Rough figures, taken from calculations and perturbed at random.

Evaluating the electron barrier for the InGaP2(001)/GdSi interface (remark: this method failed a lab check: a barrier's change between two contacts on one III–V crystal; this method failed a lab check: a barrier's change between two nitrides or other such compounds on Si or Ge; 4f levels left out) with approximate r2SCAN with HSE06 band edges gives 0.43 eV.
For a system consisting of the AlN(0001)/SrGe interface (remark: this method failed its lab check), the approximate r2SCAN with HSE06 band edges electron barrier is 1.24 eV.
The approximate r2SCAN+rVV10 with HSE06 band edges prediction for the electron barrier of a TiSi2(001) (Fddd)/cubic Rb2PbCl6(111) Schottky contact (remark: this method failed a lab check: a barrier's change between two metals on one substrate) is -0.83 eV.
In the approximate r2SCAN with HSE06 band edges description of the CdZnTe2(001)/ScCu2Ga interface (remark: this method failed its lab check), the electron barrier is 0.4 eV.
Using approximate r2SCAN with HSE06 band edges, we find that the electron barrier for the SiGe(001)/Cd interface (remark: this method failed a lab check: a barrier's change between two contacts on one III–V crystal; this method failed a lab check: a barrier's change between two nitrides or other such compounds on Si or Ge) is about 0.77 eV.
Property: electron barrier; system: amorphous La2O3/1L-MoTe2 (remark: a learned potential made the glass; this method failed its lab check); approximate r2SCAN with hybrid band edges value: 2.8 eV.
Property: electron barrier; system: the Sn(100)/YF3(001) (β-YF3 type) interface; approximate r2SCAN+rVV10 with HSE06 band edges value: 4.15 eV.
Here the electron barrier for monolayer SnS on Pt3Sn(111) (remark: the sheet didn't stay whole; this method failed a lab check: a barrier's change between two contacts, against spectra) is given by approximate r2SCAN+rVV10 with HSE06 band edges as 0.9 eV.
Approximate r2SCAN+rVV10 with HSE06 band edges puts the electron barrier for Au(001) on SrHfO3(001) (orthorhombic perovskite structure) at 2.48 eV.
